Estimated by a model fitted to DFT

crystal  space group  case  theory  remark  result
wurtzite GaN  -  Mn–Fe defect pair (Mn_Ga–Fe_i)  estimated HSE06  -  binding energy (positive if they attract) (Mn_Ga(0) + Fe_i(+1) → Mn_Ga–Fe_i(+1)) 1.01 eV
tetragonal GeO2  -  Be–S defect pair (Be_Ge–S_O)  ML-predicted HSE06  shallow levels aren't counted  transition level above valence band (+5/+4) 0.2 eV
SrTiO3  I4/mcm  As migration by the interstitial mechanism, tetragonal, charge +3  ML-estimated r2SCAN  -  migration barrier 1.08 eV
4H-CSi  -  diffusion of Si-site Li via Si vacancies, q=+1  ML-predicted HSE06  -  migration barrier 4.36 eV
alpha-Al2O3  R-3c  Fe on Al's site next to Ga on Al's site  ML-HSE06  shallow levels aren't counted  transition level above valence band (-2/-3) 7.99 eV
α-quartz O2Si  -  Cr_i diffusion, q=+3  ML-estimated r2SCAN  -  migration barrier 0.53 eV
h-BN  P63/mmc  C–Mn defect pair (C_B–Mn_B)  ML-estimated HSE06  shallow levels aren't counted  transition level above valence band (+2/+1) 0.43 eV
β-Ga2O3  C2/m  Fe–Sc defect pair (Fe_Ga–Sc_Ga)  estimated HSE06  -  binding energy (positive if they attract) (Fe_Ga(+1) + Sc_Ga(0) → Fe_Ga–Sc_Ga(+1)) 0.11 eV
ordered Hf0.5Zr0.5O2  Pc  W–vacancy defect pair (W_Hf–V_Hf), chemically ordered alloy  surrogate HSE06  shallow levels aren't counted  transition level above valence band (-4/-5) 5.26 eV
zinc-blende Si0.5Ge0.5  -  N–vacancy defect pair (N_Ge–V_Si), chemically ordered alloy  ML-estimated HSE06  -  binding energy (positive if they attract) (Fermi level at the conduction band's bottom) 1.35 eV
hafnium oxide HfO2  Pca21  S–Li defect pair (S_O–Li_i)  ML-predicted HSE06  -  binding energy (positive if they attract) (S_O(+6) + Li_i(+1) → S_O–Li_i(+7)) -0.8 eV
diamond-cubic Ge  -  Li–Na defect pair (Li_i–Na_i)  ML-HSE06  -  binding energy (positive if they attract) (Li_i(+1) + Na_i(+1) + 2 e⁻ → Li_i–Na_i(0)) 0.05 eV
copper oxide Cu2O  Pn-3m  As–Cl defect pair (As_O–Cl_O)  ML-predicted HSE06  -  binding energy (positive if they attract) (As_O(-1) + Cl_O(+1) → As_O–Cl_O(0)) 0.48 eV
bixbyite In2O3  -  Lu–Mo defect pair (Lu_In–Mo_In)  ML-HSE06  -  binding energy (positive if they attract) (between neutral defects) 0.05 eV
wurtzite AlN  P63mc  Li–Sn defect pair (Li_Al–Sn_Al)  ML-HSE06  shallow levels aren't counted  transition level above valence band (0/-1) 1.34 eV
diamond (C)  -  Be–F defect pair (Be_C–F_C)  surrogate HSE06  -  binding energy (positive if they attract) (Fermi level at the valence band's top) 4.87 eV